A fitted model's guesses for possibly hypothetical materials:

With ML-r²SCAN, we obtain for CaTa2O3(PO4)2 [C2/c, monoclinic] a shear modulus of 58 GPa.

Calculations on Y3NiPd2In3 [P-62m, hexagonal] with ML-r²SCAN yield a formation energy from the elements of -0.78 eV/atom.

Calculations on BaMn2Tl2F12 [Pn-3m] with ML-r²SCAN yield a formation energy from the elements of -2.80 eV/atom.

With ML-r²SCAN+rVV10, we obtain for ordered Cd0.2Zn0.8S(11-20) surface [R3m, rhombohedral] an ionisation energy of 6.26 eV.

With ML-r²SCAN+rVV10, we obtain for 1L-WSi2N4 on a Td-WTe2 electrode an unrelaxed interfacial cleavage energy of 0.27 J m⁻².

With ML-r²SCAN, we obtain for Ta4B2CN [Cm, monoclinic] an ω_p of 4.60 eV.

With ML-r²SCAN, we obtain for amorphous SiO2/HfO2 with an oxide layer of 75% Zr and 25% Pm (remark: a learned potential made the glass; this method failed a lab check; the HfO2 is largely crystalline) a ΔV_th of -0.211 V.

Calculations on monolayer arsenene on 1T-TaSe2 with ML-r²SCAN+rVV10 yield an unrelaxed interfacial cleavage energy of 0.28 J m⁻².

Calculations on MgAu3Ga2(001) surface [P2_12_12_1, orthorhombic] with ML-r²SCAN yield a r²SCAN adsorption energy of C of 4.01 eV.

Calculations on Gd2Dy14Hf7SnO40(100) surface [P-1, triclinic] (from the bulk band edges) with ML-r²SCAN (remark: 4f levels left out) yield an ionisation energy of 5.40 eV.

Calculations on Ti3Mn2Ga3 [P-62m, hexagonal] with ML-r²SCAN yield an ω_p of 3.34 eV.

With ML-r²SCAN, we obtain for LaZnPdGe [Pmmm, orthorhombic] an ω_p of 4.53 eV.

With ML-r²SCAN with HSE06 band edges, we obtain for the O_i defect in Ti3O3N2 [Cm, monoclinic] (growth conditions giving the lowest defect formation energy) (remark: further charges may be stable) an E_form (E_F at midgap) of 3.10 eV.

With ML-r²SCAN, we obtain for Nb3W2Mo3 [Immm, orthorhombic] a room-temperature resistivity of 4.8 uOhm cm.

Calculations on the (010) surface plane of AsO(Se2O7)(SeO4) [P-1, triclinic] with ML-r²SCAN+rVV10 yield a surface energy γ of 0.22 J m⁻².

Calculations on zircon-structured ZrSiO4 (100) covered by Ba (110) with ML-r²SCAN+rVV10 with HSE06 band edges yield an n-type SBH of 1.04 eV.

With ML-r²SCAN and r²SCAN+rVV10, we obtain for thallium indium telluride (TlInTe2) [P-4m2, tetragonal] a static relative permittivity of 25.8.

Calculations on a ScIr contact on GaN (10-10) with ML-r²SCAN yield an areal energy density of the interface of 0.54 J m⁻².

With ML-r²SCAN+rVV10, we obtain for the (0001) surface of Mg2B2S5 [P-3m1] a surface energy γ of 0.13 J m⁻².

With ML-r²SCAN+U, we obtain for uranyl molybdate (UMoO6) [P1, triclinic] a static relative permittivity of 16.2.

Calculations on K3SrSnRuF13 [I4_1md, tetragonal] with ML-PBEsol+U (remark: without LO-TO splitting) yield a highest Γ-point phonon frequency of 621 cm⁻¹.

With ML-r²SCAN+U, we obtain for CoMnNb2O8 [C2/m] (remark: without LO-TO splitting) a highest Γ-point phonon frequency of 847 cm⁻¹.

Calculations on a dilute Sn impurity in wolfram (W) with ML-r²SCAN yield a heat of solution ΔH_sol from the pure element of 1.84 eV.

Calculations on Cs2PtTe4S12 [P-4b2, tetragonal] with ML-HSE yield an estimated E_g of 1.93 eV.